Estimates, from a fitted model

Columns: ML-estimated isotropic shear modulus [GPa]; ML-estimated ΔH_f [eV/atom]; ML-estimated Young's modulus [GPa]; ML-estimated hardness [GPa]
Mn11Si8 = 94 -0.36 243 12
FeMo = 97 0.02 265 10
I$_{2}$O$_{7}$ = 23.7 -0.14 58 3.0
CrGa$_{2}$ = 45.8 -0.12 120 3.5
Nd2Rh3Si5 = 69 -0.97 181 9
Zr$_{2}$Fe$_{2}$O$_{7}$ = 84 -2.81 223 10
Ca$_{2}$TiO$_{4}$ = 81 -3.43 203 7.0
Nb$_{0.1}$Ti$_{0.9}$ = 37.5 -0.02 99 3.0
Ni3Ge4 = 60 -0.27 161 5.0
MnCu$_{2}$Si = 48.0 -0.13 128 4.3
Ca$_{3}$LuTaAl$_{6}$O$_{16}$ = 68 -3.48 172 10
Ba$_{0.92}$Pt$_{4}$Sb$_{8.83}$Si$_{3.17}$ = 35.9 -0.48 95 5.4
In$_{5}$Co = 23.8 -0.06 64 1.8
Mg$_{0.1}$Hg$_{0.9}$S = 14.8 -0.37 39.2 0.9
Ca$_{5}$Cs$_{3}$Pd$_{2}$F$_{17}$ = 27.5 -3.35 71 3.1
Sm2Ni1.53Fe0.4Cd = 28.2 -0.31 78 3.8
KS$_{3}$ = 8.5 -0.63 21.5 0.9
DyGaSb2O6 = 36.7 -2.26 94 5.6
Ba$_{0.42}$Pt$_{4}$Sb$_{10.89}$Sn$_{1.11}$ = 35.9 -0.42 96 4.9
Pd4Sb10.5Sn1.5 = 31.6 -0.31 89 3.9
YBrF$_{6}$ = 10.5 -2.49 26.1 1.8
Gd$_{1.07}$Ga$_{6.93}$O$_{12}$ (Ia$\bar{3}$d, cubic) = 78 -2.46 206 12
Fe$_{3}$Zn$_{13}$ = 47.8 -0.04 130 3.8
Gd$_{2}$W$_{3}$O$_{12}$ (gadolinium tungstate) = 33.8 -2.73 85 4.6